Q: What does ML-DFT (r2SCAN) give for Gd₃Te in P6₃/mcm, hexagonal?
A: The density is 8.0 g/cm³.

Q: What does ML-DFT (r2SCAN) give for Al₂MgZn₄Ge₃ in P4̄m2, tetragonal?
A: The density is 5.2 g/cm³.